Estimates, from a fitted model

# ML-estimated thermal conductivity [W/mK]; ML-estimated volume per atom [Å³/atom]; ML-estimated Debye temperature [K]; ML-estimated Young's modulus [GPa]
Zn0.84Be0.04Mg0.03Hg0.09Se = 2.0 22.9 254 71
Tl3TaO4 = 1.2 20.2 141 29.8
Ca0.79Sr0.21F2 = 4.2 14.01 467 99
CuCl0.96H0.04 = 0.63 19.84 179 27.3
Ag3NbS3.21Se0.79 [P-43m, no. 215] = 0.8 25.7 181 32.5
SrFSnBiS3 = 0.73 23.8 220 55
ZnRb2Se2 = 1.0 32.4 170 26.1
DySbS4 = 1.5 23.5 244 55